compound & symmetry & functional & Debye temp. (from avg. phonon frequency) [K] \\
\hline
trigonal Pu₃ScGe₄Te₄ & P3m1 & ML-r2SCAN+rVV10 & 227 \\
Zr(SO4)2·4H2O & Fddd & ML-r2SCAN+rVV10 & 1724 \\
NaRhO2 & Fd-3m & ML-DFT-r2SCAN & 671 \\
La2Mn2O7 & Fd-3m & ML-r2SCAN+U & 645 \\
tetragonal ZnMnF₄ (zinc manganese fluoride) & I4₁md & ML-r2SCAN+U & 476 \\
triclinic Zn₂V₃O₈ (zinc vanadium oxide) & P1 & ML-r2SCAN+U & 727 \\
CeThO4 & I41/amd & ML-r2SCAN+rVV10 & 575 \\
cubic Hg-In compound Hg₃In & Pm3̄m & ML-DFT-r2SCAN & 125 \\
monoclinic Ca₃AsSb & P2₁/c & ML-r2SCAN+rVV10 & 274 \\
tetragonal Sr₃FeSbO₇ & I4mm & ML-r2SCAN+U & 573 \\
cubic Hg₃S₂F₂ & I2₁3 & ML-r2SCAN+rVV10 & 288 \\
tetragonal Ca-Ni-Zn compound CaNi₈Zn₄ & I4̄ & ML-DFT-r2SCAN & 346 \\
triclinic AuTiF₆ (gold titanium fluoride) & P1̄ & ML-r2SCAN+U+rVV10 & 527 \\
SiSeO4 & P-1 & ML-r2SCAN+rVV10 & 900 \\
hexagonal Y-Ru-Ga compound Y₂Ru₃Ga & P6₃/mmc & ML-DFT-r2SCAN & 277 \\
orthorhombic SF₄ & P2₁2₁2₁ & ML-r2SCAN+rVV10 & 663 \\